Estimated by a model fitted to DFT

{"compound": "monoclinic HfO2", "space_group": "P21/c", "system": "Be on Hf's site next to W on Hf's site", "method": "ML-predicted hybrid DFT (HSE06)", "pair binding energy for neutral defects (> 0 is attractive) [eV]": 4.89}